Rough figures, taken from calculations and perturbed at random

| Crystal | Space group | System | Theory | Remark | Result |
|---|---|---|---|---|---|
| HfZrO4 | Pc | Al on Zr's site next to Y on Hf's site, an ordered alloy | approximate HSE06 | - | binding energy (positive if they attract) (between neutral defects) 1.6 eV |
| bixbyite In2O3 | Ia-3 | F_i-H_i pair | approximate HSE06 | F_i can rearrange into a lower defect | complex binding energy with E_F at mid-gap 0.79 eV |
| wurtzite GaN | P63mc | Mg_Ga-Mn_Ga complex | approximate HSE06 | - | binding energy of the pair in charge state -1 0.08 eV |
| monoclinic HfO2 | P21/c | S_O-Sr_Hf complex | approximate HSE06 | the host may rearrange around Sr_Hf(0) | charge-neutral pair binding energy 3.14 eV |
| hafnon, HfSiO4 | - | Si_Hf substitution next to Ti at a Hf site | approximate HSE06 | Si_Hf–Ti_Hf(-4) may not be converged | charge-conserving binding energy for Si_Hf(-2) + Ti_Hf(-2) → Si_Hf–Ti_Hf(-4) -0.62 eV |
| In0.5Ga0.5As, with In and Ga in alternate (001) planes (the real alloy is mostly random) | - | Sn on the In sublattice as a nearest neighbour of the Ga monovacancy | approximate HSE06 | Sn_In–v_Ga can rearrange into a lower defect; v_Ga can rearrange into a lower defect | binding energy associated with Sn_In(+1) + v_Ga(-2) → Sn_In–v_Ga(-1) 0.22 eV |
| silicon | - | first-neighbour pair formed by the O interstitial and Te occupying one Si site | approximate HSE06 | - | energy lowering upon pairing, Te_Si(+2) + O_i(0) → Te_Si–O_i(+2) 0.68 eV |
| β-Ga2O3 | - | complex of a vacant Ga site and an extra, interstitial H atom | approximate HSE06 | v_Ga–H_i can rearrange into a lower defect; v_Ga can rearrange into a lower defect | binding energy for E_F pinned at the conduction band's bottom 2.4 eV |
| low quartz (SiO2) | - | substitutional F on the O site and one Sn atom in place of a host Si atom side by side | approximate HSE06 | the host may rearrange around F_O–Sn_Si(-1) | binding energy of the -1 complex 3.34 eV |
| zircon, ZrSiO4 | - | La_Zr-N_O pair | approximate HSE06 | - | complex binding energy, La_Zr(-1) + N_O(-1) → La_Zr–N_O(-2) -0.39 eV |
| monoclinic ZrO2 | - | Nb on Zr's site next to Si on Zr's site | approximate HSE06 | - | complex binding energy, Nb_Zr(+1) + Si_Zr(0) → Nb_Zr–Si_Zr(+1) 0.59 eV |
| diamond (C) | - | nearest-neighbour pair of O substituting for C and Ge occupying one C site | approximate HSE06 | - | binding energy for Ge_C(0) + O_C(-2) → Ge_C–O_C(-2) 3.29 eV |
| 4H-SiC | - | complex of O at an interstitial site and the Be-on-Si substitution at nearest-neighbour separation | approximate HSE06 | Be_Si–O_i can rearrange into a lower defect | stabilization energy of the pair in Be_Si(-1) + O_i(0) → Be_Si–O_i(-1) 1.77 eV |
| corundum (Al2O3) | - | Zr substituting for Al adjacent to an extra H atom between lattice sites | approximate HSE06 | - | binding energy at E_F = mid-gap -0.49 eV |
| β-Si3N4 | - | nearest-neighbor pair of substitutional silicon on the nitrogen sublattice and silicon on the nitrogen site | approximate HSE06 | Si_N–Si_N(-4) may not be converged; some electrons of Si_N–Si_N(-4) may be the host's own | binding energy (positive if they attract) (Si_N(-1) + Si_N(-1) + 2 e⁻ → Si_N–Si_N(-4)) 0.94 eV |
| crystalline InGaZnO4, with Ga and Zn ordered in rows | - | nearest-neighbour pair of Si occupying one Ga site and Mg on the Zn sublattice | approximate HSE06 | - | binding energy associated with Mg_Zn(0) + Si_Ga(+1) → Mg_Zn–Si_Ga(+1) 0.06 eV |